Estimates for ideal, clean interfaces

ML-predicted r2SCAN+rVV10 gives the diamond-structured C(111)/Pb(001) interface (remark: this method failed its lab check) a work of interfacial separation per unit area of 0.52 J/m^2.
ML-predicted r2SCAN+rVV10 predicts that cubic PrN(100) deposited on trigonal Ho2O2Se(01-11) has an interface separation energy of 1.22 J/m^2.
ML-predicted r2SCAN+rVV10 predicts that L-Mg2NF(001) deposited on SiC(110) [F-43m] has an interface separation energy of 2.25 J/m^2.
ML-predicted r2SCAN+rVV10 predicts that tetragonal CoGa3(100) deposited on face-centered cubic Au(100) has an interface separation energy of 2.45 J/m^2.
ML-predicted r2SCAN+rVV10 predicts that the Ru-terminated RuSi(111)/Cd(0001) interface (remark: this method has passed no lab check, and failed one on pairs that react) has a work of interfacial separation per unit area of 2.23 J/m^2.
ML-predicted r2SCAN+rVV10 predicts that tetragonal WB(112) deposited on rock-salt NbN(100) has an interface separation energy of 3.35 J/m^2.
ML-predicted r2SCAN+rVV10 gives tetragonal TaTe4(100) deposited on trirutile-type Bi2MgO6(100) (remark: this method failed a lab check: work of separation) an interface separation energy of 1.17 J/m^2.
ML-predicted r2SCAN+rVV10 gives cubic Nb3Pt(100) deposited on monoclinic Pd7Se2(10-1) an interface separation energy of 4.22 J/m^2.